ML-r2SCAN+rVV10 gives P-3m1 PtSe2(0001) on I-42d CuAlSe2(103) (remark: this method failed a lab check) a work of separation of 0.3 J/m².
ML-r2SCAN+rVV10 gives trigonal ZrSe2(0001) with a tetragonal TaO2(110) overlayer (remark: this method failed a lab check) a work of separation of 0.6 J/m².
ML-r2SCAN+rVV10 gives cubic Cu(100) with a monoclinic As2Te3(100) overlayer, fit 2 (remark: this method failed a lab check) a work of separation of 1.3 J/m².
ML-r2SCAN+rVV10 gives tetragonal CuInS2(110) with a cubic Pd(100) overlayer (remark: this method failed a lab check) a work of separation of 2.2 J/m².
ML-r2SCAN+rVV10 predicts that orthorhombic AlGaN2(010) [wurtzite (10-10)] with an orthorhombic LiB3O5(100) overlayer (remark: this method failed a lab check) has a work of separation of 1.2 J/m².
ML-r2SCAN+rVV10 gives cubic LiZn(100) with a cubic Li(100) overlayer (remark: this method failed a lab check) a work of separation of 1.3 J/m².
ML-r2SCAN+rVV10 predicts that monoclinic SrSiO3(11-1) with a cubic V3Sb(110) overlayer (remark: this method failed a lab check) has a work of separation of 1.5 J/m².
ML-r2SCAN+rVV10 gives Fm-3m YB12(110) on Fm-3m SrO(100) (remark: this method failed a lab check) a work of separation of 1.7 J/m².
ML-r2SCAN+rVV10 gives rhombohedral Sb2Te2Se(0001) with a rhombohedral Ga2O3(0001) overlayer (remark: this method failed a lab check) a work of separation of 0.4 J/m².
ML-r2SCAN+rVV10 predicts that Fm-3m LiCl(100) on Pm-3m BaSnO3(110), fit 2 (remark: this method failed a lab check) has a work of separation of 0.6 J/m².
ML-r2SCAN+rVV10 predicts that cubic HgPo(110) with an orthorhombic NiSi(001) overlayer (remark: this method failed a lab check) has a work of separation of 1.6 J/m².
ML-r2SCAN+rVV10 predicts that orthorhombic CaSO4(001) with a trigonal La2O3(0001) overlayer (remark: this method failed a lab check) has a work of separation of 0.7 J/m².